Values estimated by a neural network for real and hypothetical materials:

Sr2Au4Mo3As [P-4m2]
functional: ML-r²SCAN
colour CIELAB (L*): 77.8

GaRuCo14 [P4/mmm, tetragonal]
functional: ML-r²SCAN
spin polarisation of current: 52 %